Machine-learning estimates, not calculations

Task: estimate the surrogate HSE06 result for substitutional Y on the Al site paired with one Zn atom in place of a host Al atom at nearest-neighbour distance in wurtzite AlN (P63mc).
Answer: binding energy with the Fermi level at mid-gap 0.05 eV

Task: estimate the ML-estimated HSE06 result for beryllium at a silicon site paired with a sodium interstitial in α-quartz SiO2.
Answer: binding energy associated with Be_Si(-2) + Na_i(+1) → Be_Si–Na_i(-1) 2.87 eV

Q: What does estimated HSE06 give for a complex of substitutional Br on the O sublattice and an extra, interstitial O atom in monoclinic HfO2 (P21/c)?
A: The binding energy when E_F lies at mid-gap is 1.13 eV.

Q: What does surrogate HSE06 give for the C_Si-Co_C pair in 4H-SiC?
A: The fixed-charge binding energy (q = -1) is 1.94 eV.

Q: What does ML-HSE06 give for Al on C's site next to Bi on C's site in diamond?
A: The equilibrium binding energy at the conduction band's bottom is -0.77 eV.

Q: What does ML-estimated HSE06 give for Li on the Al sublattice with the C-on-Al substitution as its nearest neighbour in α-Al2O3?
A: The defect-pair binding energy for C_Al(+1) + Li_Al(-2) → C_Al–Li_Al(-1) is 1.63 eV.